Estimates from a network trained on simulations for materials that may not exist

orthorhombic AlF₁₇In₄Mn₂S (space group Pnma)
functional: ML-TASK
predicted band gap: 2.72 eV

orthorhombic MnNi₂Zr₂ (space group Immm)
functional: ML-DFT-r2SCAN
predicted band gap: 0.00 eV

rhombohedral GeSb₄Te₇ (space group R3̄m)
functional: ML-r²SCAN+rVV10
predicted band gap: 0.26 eV

SrCaY4Te8 (space group Fmmm)
functional: ML-r²SCAN+rVV10
predicted band gap: 0.94 eV

YRh (space group Cmcm)
functional: ML-DFT-r2SCAN
predicted band gap: 0.00 eV

AsOF (space group P21/c)
functional: ML-r²SCAN+rVV10
predicted band gap: 4.42 eV

tetragonal Ca₂Ge₃Ir₄Ta (space group P4̄m2)
functional: ML-DFT-r2SCAN
predicted band gap: 0.00 eV

Rb2Si2Nb5O10 (space group I4/mmm)
functional: ML-DFT-r2SCAN
predicted band gap: 0.00 eV